Neural-network predictions (not first-principles results)

- Ca₅Zn₇Ga₇Sn₉Sb₂₇ (space group C2/c): ML-HSE predicted band gap 0.41 eV